AgScO$_2$ (Pnma, #62) by ML-r²SCAN+rVV10 → compression modulus 146 GPa
BaMgSe$_2$ (I4/mcm, #140) by ML-r²SCAN+rVV10 → compression modulus 42.5 GPa
Mg$_3$In$_3$Bi (Cm, #8) by ML-r²SCAN+rVV10 → compression modulus 43.8 GPa
TiFe2C2 (P-3m1) by ML-r²SCAN → compression modulus 209 GPa
Mn$_2$Ge$_3$As$_3$ (C2, #5) by ML-r²SCAN+rVV10 → compression modulus 63 GPa
Y3SiTe2 (Pca21) by ML-r²SCAN+rVV10 → compression modulus 66 GPa
CaMn3C3 (P21/m) by ML-r²SCAN → compression modulus 119 GPa
Sc4Ti4C7 (P2/m) by ML-r²SCAN → compression modulus 175 GPa
YGa$_3$O$_6$ (I4$_1$/acd, #142) by ML-r²SCAN+rVV10 → compression modulus 176 GPa
Li$_4$Al$_2$Ti$_5$Ta$_4$O$_{25}$ (P1, #1) by ML-r²SCAN → compression modulus 153 GPa
Ge$_3$Sn$_{11}$O$_7$ (P1, #1) by ML-r²SCAN → compression modulus 38.5 GPa
Ba$_3$SrPt (C2/m, #12) by ML-r²SCAN → compression modulus 12.2 GPa